Machine-learning estimates, not calculations

Substitutional Be on the W site immediately neighbouring interstitial Cr in 2H-WSe2 [P63/mmc] was studied in ML-HSE06, where its binding energy (attraction positive) for Be_W(-2) + Cr_i(+1) → Be_W–Cr_i(-1) equals 2.58 eV.